These calculated values have been blurred a little, so none is exact.

System: Mo Σ5(310) GB + S_i (site 1) + S_i (site 2); functional: approximate r2SCAN meta-GGA; ΔE_seg per defect: -2.14 eV.
The approximate r2SCAN meta-GGA lowest calculated energy vs. the NN pair (charge +2, separation 4.0 Å) for a pair made of O-site F and Y-site Ge in cubic Y2O3 is 0.35 eV.
The approximate r2SCAN meta-GGA functional places the segregation free energy at grain boundaries (ΔF_seg) for tantalum in gold at 700 K at about -0.4 eV.
In the case of N migration by the vacancy mechanism in HfO2 (Pca21, polar orthorhombic, on O's site, paired with a vacancy of O, charge +1), the migration barrier height along [0 0 1] from approximate r2SCAN meta-GGA is about 1.48 eV.
Checked the approximate HSE06 hybrid DFT E_bind for neutral defects (positive if bound) for a pair made of Ga-site C and a N interstitial in hexagonal GaN and got 3.71 eV.
For the metastable (0/-1) thermodynamic transition level above the valence band edge of a pair made of La-site Sr and a vacancy on the La sublattice in hexagonal La2O3 (P-3m1, No. 164) (remark: the host may rearrange around Sr_La–v_La(0)), approximate r2SCAN meta-GGA yields 0.3 eV.
The entry for Ga2O3(0001) [R-3c] grown on BN(0001) [P63/mmc] records the approximate r2SCAN+rVV10 with HSE06 band edges valence-band edge of Ga2O3 above that of BN as about 0.25 eV.
Entry for diffusion of Ge-site La via Ge vacancies in rutile GeO2 (P42/mnm, No. 136, q = -5): approximate r2SCAN meta-GGA highest transition-state energy among solute hops = 0.98 eV.
Here the relative energy (Ga site in bulk-like GaSb vs. main interface site) for Be in place of Ga at the interface of InAs on GaSb(001) (1.33×10¹⁴ per cm²) is given by approximate r2SCAN meta-GGA as 0.05 eV.
We consider a pair made of a vacancy on the O sublattice and the H interstitial in cubic Cu2 O1 (Pn-3m, No. 224) (remark: the atom fills the vacancy), for which the approximate HSE06 hybrid DFT (+1/-1) thermodynamic transition level above the valence band edge is about 1.69 eV.
